Estimates, from a fitted model

Columns: ML-estimated formation enthalpy [eV/atom]; ML-estimated Young's modulus [gigapascals]
Fe$_3$MnSm$_3$O$_{10}$ = -2.8 189
Na$_4$Si$_9$ = -0.04 47.9
Tl$_2$Nb$_2$Pr$_2$O$_{11}$ = -2.6 138
Ag$_{21}$Cr$_2$BaP$_3$Se$_{22}$ = -0.32 28.4
SnCdLi$_2$ = -0.35 51
IrAg$_2$F$_6$ (P4$_2$2$_1$2) = -1.4 32.3
HgAg$_3$BrO$_5$ = -0.20 30.7
BiS$_{0.75}$Se$_{0.25}$I = -0.39 30.9